Surrogate-model predictions

TiAl3 (112) covered by NiGe (011)
functional: ML-predicted r2SCAN+rVV10
work of separation: 2.51 J/m²

TiTc (100) covered by tetragonal YSi2 (103)
functional: ML-predicted r2SCAN+rVV10
work of separation: 4.35 J/m²

Pt2Te3 (0001) covered by Cu (111)
functional: ML-predicted r2SCAN+rVV10
work of separation: 1.39 J/m²

TiAl (101) covered by Nb3Si2 (100)
functional: ML-predicted r2SCAN+rVV10
work of separation: 3.58 J/m²